Provenance: each value below was estimated by a machine-learned model emulating the named method, and none was calculated or measured. Some random noise has been added.

Within the surrogate r2SCAN approximation, the dopant segregation energy (positive if the dopant prefers the semiconductor interior to every interface site) for a single Bi atom replacing Si at the buried interface of Tm-covered SiGe(110) (remark: an idealized interface) takes the value -1.6 eV.
In surrogate r2SCAN, the solute segregation energy (energy with the dopant at its preferred interface site less that with it in the semiconductor) associated with the Sn-on-Si substitution at the Nb3Sn/Si(001) interface (remark: an idealized interface) is -0.3 eV.
According to surrogate r2SCAN, the minimum segregation energy (interface minus semiconductor interior, at the most favourable site) for an extra Hf atom between lattice sites at the buried interface of ScSb-covered Ge(001) (remark: an idealized interface) equals -2.5 eV.
Surrogate r2SCAN interfacial dopant segregation energy for Mg on a host lattice site at the interface of ScGe on Ge(111) (remark: an idealized interface): -1.1 eV.
Estimated segregation energy for P on the Si sublattice placed at the TiCr2 (relaxed from COD 1525361)-on-Si(111) interface (remark: an idealized interface) (surrogate r2SCAN): -1.3 eV.
Surrogate r2SCAN dopant segregation energy for interstitial Mn at the plane of contact between Yb and SiGe(110) (remark: an idealized interface): -1.2 eV.
For the segregation energy (negative when the best interface site is more stable than a site inside the semiconductor) for an extra Co atom between lattice sites where TiCu meets Si(001) (remark: an idealized interface), the surrogate r2SCAN value is -2.5 eV.
Within surrogate r2SCAN, the solute segregation energy (energy with the dopant at its preferred interface site less that with it in the semiconductor) for substitutional Be on the Si site at the buried interface of Mo-covered Si(111) (remark: an idealized interface) comes to about -1.61 eV.
The segregation energy (energy change on moving the dopant from inside the semiconductor to its most stable interface site) that surrogate r2SCAN assigns to an interstitial Al atom located at the SiGe(110)/TaB2 boundary (remark: an idealized interface) is -2.3 eV.
With surrogate r2SCAN, the energy of segregation (dopant at the optimal interface site minus dopant in the semiconductor) for Be on the Si sublattice at an interface site in the amorphous Y0.6B0.4O1.5/Si(001) stack (remark: an idealized interface; a learned potential made the glass) is -0.6 eV.
The value we adopt for the surrogate r2SCAN interfacial segregation energy of the Ga_Ge substitutional defect at an interface site in the ZrGe/Ge(111) stack (remark: an idealized interface) is about -0.79 eV.
The energy of segregation (dopant at the optimal interface site minus dopant in the semiconductor) obtained with surrogate r2SCAN for WNi4 on Si(110) with one As atom in place of a host Si atom at the interface (remark: an idealized interface) is -0.8 eV.
At the surrogate r2SCAN level, the segregation energy (final minus initial energy as the dopant leaves the semiconductor interior for the best interface site) for substitutional B at the buried interface of ZrSi2-covered Si(110) (remark: an idealized interface) is -1.3 eV.
Estimated segregation energy per atom (most stable interface position minus a position inside the semiconductor) for an interface between ZrSi2 and SiGe(110) containing an extra Pd atom between lattice sites (remark: an idealized interface) (surrogate r2SCAN): about -1.85 eV.
For As at a site normally held by Si placed at the HfGe-on-Si(110) interface (remark: an idealized interface), we find the surrogate r2SCAN interface segregation energy (lowest-energy interface site minus semiconductor bulk site) to be about -0.8 eV.
With the surrogate r2SCAN functional, the interface segregation energy for an extra Zn atom between lattice sites at the interface that SiGe(001) forms with Y3Au2 (remark: an idealized interface) works out to -1.8 eV.
With the surrogate r2SCAN functional, the interfacial segregation energy (energy at the preferred interface site, taking the semiconductor interior as zero) for the B-on-Si substitution at the Si(001) face beneath a layer of RuO2 (remark: an idealized interface) works out to about -1.00 eV.
